Rough figures, taken from calculations and perturbed at random

Task: estimate the approximate r2SCAN result for interstitial Al atoms with charge +3 in GeO2 [P42/mnm] (rutile).
Answer: migration energy (along [0 0 1]) 0.72 eV